Surrogate-model predictions

ceria (CeO2) (Fm-3m), Te on O's site next to interstitial Cl / estimated hybrid DFT (HSE06) (remark: shallow levels aren't counted) / E(+5/+3) - E$_{VBM}$ 0.87 eV
HfO2 (Pca21), In on Hf's site next to interstitial Mn / ML-estimated hybrid DFT (HSE06) (remark: shallow levels aren't counted) / E(−1/−2) - E$_{VBM}$ 4.74 eV
cubic gallium phosphide, Se$_{P}$-Mo$_{Ga}$ associate / surrogate hybrid DFT (HSE06) (remark: shallow levels aren't counted) / E(+2/+1) - E$_{VBM}$ 0.66 eV
4H-silicon carbide, V$_{Si}$-Sr$_{C}$ associate / ML-hybrid DFT (HSE06) (remark: shallow levels aren't counted) / E(0/−1) - E$_{VBM}$ 1.85 eV
rocksalt magnesium oxide, Li$_{i}$-P$_{O}$ associate / ML-predicted hybrid DFT (HSE06) (remark: shallow levels aren't counted) / E(+6/+4) - E$_{VBM}$ 0.24 eV
wurtzite aluminum nitride, H$_{i}$-Ag$_{Al}$ associate / ML-estimated hybrid DFT (HSE06) (remark: shallow levels aren't counted) / E(−1/−3) - E$_{VBM}$ 4.72 eV
antiferrodistortive strontium titanate, Mo$_{Sr}$-Al$_{Ti}$ associate / ML-estimated hybrid DFT (HSE06) (remark: shallow levels aren't counted) / E(−1/−2) - E$_{VBM}$ 3.37 eV
α-alumina, Fe$_{Al}$-Fe$_{Al}$ associate / ML-estimated hybrid DFT (HSE06) (remark: shallow levels aren't counted) / E(−3/−4) - E$_{VBM}$ 7.97 eV
wurtzite BeO (P63mc), N on O's site next to interstitial Cr / ML-estimated hybrid DFT (HSE06) (remark: shallow levels aren't counted) / E(+3/+2) - E$_{VBM}$ 0.31 eV
cubic indium oxide, Zn$_{In}$-I$_{O}$ associate / estimated hybrid DFT (HSE06) (remark: shallow levels aren't counted) / E(+4/+2) - E$_{VBM}$ 0.42 eV
gallium antimonide-I, Mg$_{Ga}$-Ga$_{Sb}$ associate / ML-predicted hybrid DFT (HSE06) (remark: shallow levels aren't counted) / E(0/−1) - E$_{VBM}$ 0.03 eV
diamond cubic silicon (Fd$\bar{3}$m), Cu$_{i}$-Pt$_{Si}$ associate / surrogate hybrid DFT (HSE06) (remark: shallow levels aren't counted) / E(0/−1) - E$_{VBM}$ 0.84 eV